Surrogate-model predictions

We ran ML-predicted HSE06 on the Nb_Hf-Te_O complex in monoclinic HfO2 in P21/c and found that its complex binding energy for total charge 0 is 0.61 eV.
When substitutional Te on the O sublattice next to the Zr vacancy in baddeleyite (ZrO2) is calculated with estimated HSE06, the binding energy of the complex formed via Te_O(0) + v_Zr(-2) → Te_O–v_Zr(-2) is 4.9 eV.
When the Sr-on-Hf substitution and the Al-on-Zr substitution side by side in HfZrO4 in Pc (an ordered alloy) is calculated with ML-HSE06 (remark: shallow levels aren't counted), the ε(0/-1) referenced to the valence band edge is 1.06 eV.
We ran estimated HSE06 on the N_Si-Na_i complex in c-Si (remark: shallow levels aren't counted) and found that its ε(+1/0) above the valence band maximum is 0.07 eV.
When the Cr_i defect in the first coordination shell of the Cu_i defect in α-Al2O3 is calculated with estimated HSE06, the binding energy (attraction positive) for Cr_i(+2) + Cu_i(+1) → Cr_i–Cu_i(+3) is -0.23 eV.
We ran ML-estimated HSE06 on one Fe atom in place of a host In atom directly beside substitutional Nb on the In site in bixbyite In2O3 in Ia-3 and found that its binding energy with the Fermi level at the host's own trapped hole's level is -0.26 eV.
We ran ML-estimated HSE06 on the P_Ge-Sc_Si complex in zinc-blende SiGe (an ordered alloy) and found that its binding energy with pair and constituents neutral is 2.03 eV.
When the +3 state of As atom at an interstitial site in C in Fd-3m (diamond-cubic) is calculated with estimated r2SCAN, the migration barrier is 4.14 eV.